A fitted model's guesses for real and hypothetical materials (not simulated directly)

Q: What does ML-HSE06 give for a (010)-oriented surface of olivine-type LiCdPO4 (from the bulk band edges)?
A: The ionization potential is 7.91 eV.

Q: What does ML-r2SCAN give for the (111) surface of Tl2InTaS5 (Pc) (from the bulk band edges)?
A: The ionization potential is 5.65 eV.

Q: What does ML-HSE06 give for a (010)-oriented surface of Ag2ZnSiSe2S2 (Fmm2, orthorhombic) (from the bulk band edges)?
A: The ionization potential is 6.20 eV.

Q: What does ML-HSE06 give for a (01-13)-oriented surface of Cs3Y(BO3)2 (P-3m1, trigonal) (from the bulk band edges)?
A: The ionization potential is 4.48 eV.

Task: estimate the ML-r2SCAN+rVV10 result for the (101) surface of C12H19N3O3 (P21) (from the bulk band edges).
Answer: ionization potential 5.78 eV

Q: What does ML-HSE06 give for a (110)-oriented surface of CAlPO4 (Imma, orthorhombic) (from the bulk band edges)?
A: The ionization potential is 7.71 eV.

Task: estimate the ML-r2SCAN+rVV10 result for a (01-15)-oriented surface of Rb4ZnP2 (R-3m, rhombohedral) (from the bulk band edges).
Answer: ionization potential 2.34 eV

Q: What does ML-r2SCAN give for a (010)-oriented surface of Ca2HfTeO6 (Cc, monoclinic) (from the bulk band edges)?
A: The ionization potential is 5.62 eV.